BaSrTiS4 (P21/m) by ML-r2SCAN and r2SCAN+rVV10 -> high-frequency dielectric constant 4.83
LiSiTe<sub>2</sub> (R-3m, #166), (10-14) facet by ML-r2SCAN+rVV10 -> E<sub>surf</sub> 0.30 J m-2
KMo<sub>2</sub>O<sub>8</sub>Y (P-3m1, #164), (0001) facet by ML-r2SCAN+rVV10 -> valence band maximum below the vacuum level 7.17 eV
hexagonal NbGe<sub>2</sub>(10-10) grown on tetragonal TiH<sub>2</sub>(101) by ML-r2SCAN+rVV10 (remark: this method failed a lab check) -> work of separation per unit area 2.27 J m-2
a-(In<sub>2</sub>O<sub>3</sub>)<sub>0.306</sub>(SiO<sub>2</sub>)<sub>0.327</sub>(SnO<sub>2</sub>)<sub>0.313</sub>(Ga<sub>2</sub>O<sub>3</sub>)<sub>0.054</sub> by ML-r2SCAN+rVV10 (remark: a learned potential made the glass) -> mass density 5.61 g/cc
NiCd on amorphous ZrO2 by ML-r2SCAN meta-GGA (remark: a learned potential made the glass; this method failed a lab check) -> effective work function (EWF) 3.87 eV
AgAl<sub>2</sub>AsSe<sub>2</sub> (I-4m2, #119) by ML-HSE06 hybrid DFT -> high-frequency dielectric constant 6.42
AlCa<sub>2</sub>N<sub>3</sub>Ni (P-1, #2), evaluated at temperature T = 300 K by ML-r2SCAN meta-GGA -> isotopically pure κ<sub>ph</sub> 7.0 W/(m·K)
MgMnMo<sub>3</sub>N<sub>5</sub> (P6<sub>3</sub>mc, #186), neutral N vacancy, N-rich limit by ML-r2SCAN meta-GGA -> energy of formation 1.03 eV
CsHfN<sub>9</sub>Y<sub>3</sub>Zr<sub>4</sub> (P3m1, #156), (0001) facet by ML-RPBE -> adsorption energy of OH calculated with the RPBE functional -0.58 eV
a-(SiO<sub>2</sub>)<sub>0.576</sub>(CaO)<sub>0.377</sub>(P<sub>2</sub>O<sub>5</sub>)<sub>0.047</sub> by ML-r2SCAN with HSE06's shift (remark: a learned potential made the glass; this method failed a lab check) -> predicted Tauc-plot optical bandgap 6.73 eV
Cu<sub>2</sub>GaZn<sub>2</sub> (P4/mbm, #127) by ML-r2SCAN meta-GGA -> formation energy per atom -0.02 eV atom⁻¹
Fe<sub>3</sub>Pt<sub>16</sub>Te<sub>3</sub> (C2, #5), (1 0 -2) facet by an ML model of the study of adsorption in HSE06+D4 (starting from r2SCAN's structures) -> energy of adsorption of fluorine from D4-corrected HSE06 0.02 eV
Be<sub>3</sub>Mg<sub>2</sub>Se<sub>6</sub>Zn (P6/mmm, #191) by ML-r2SCAN meta-GGA -> electron band mass 0.39 m₀
CrPt<sub>2</sub>Rh<sub>9</sub> (P4/mmm, #123), (1 0 2) facet by ML-r2SCAN meta-GGA -> H adsorption energy (r2SCAN) -0.72 eV
cubic Ge(100) grown on tetragonal Cu<sub>2</sub>ZnSnSe<sub>4</sub>(100) by ML-r2SCAN+rVV10 (remark: this method failed a lab check) -> work of separation per unit area 1.28 J m-2
LiNaTe<sub>2</sub>Zn (P2/m, #10), (2 0 -1) facet, from the bulk band edges by ML-HSE06 hybrid DFT -> valence band maximum below the vacuum level 4.74 eV
RbNiPO4 (Pnma) by ML-r2SCAN+U, with HSE06's ε∞ -> static relative permittivity 6.9
film of Fe(110) on Si<sub>3</sub>N<sub>4</sub>(10−10) (α-silicon nitride type) by ML-r2SCAN+rVV10 (remark: this method failed a lab check) -> interface separation energy 2.99 J m-2
MnTe<sub>6</sub>VW (P3m1, #156) by ML-r2SCAN meta-GGA -> formation energy per atom -0.27 eV atom⁻¹
HfSb2O7 (C2/c), N on O's site by ML-r2SCAN with HSE06 band edges (remark: further charges may be stable) -> (0/-) thermodynamic transition level above the valence band edge 2.34 eV
LiFeGaF6 (F23) by ML-r2SCAN+U (remark: without LO-TO splitting) -> highest phonon wavenumber at q = 0 (without LO–TO splitting) 595 cm-1
Al<sub>2</sub>SnTi<sub>5</sub> (I4/mmm, #139), (0 0 1) facet by ML-r2SCAN meta-GGA -> E<sub>surf</sub> 1.81 J m-2
Ba<sub>5</sub>Ca<sub>5</sub>O<sub>28</sub>Te<sub>6</sub> (Cmce, #64) by ML-r2SCAN meta-GGA -> bulk modulus 92 GPa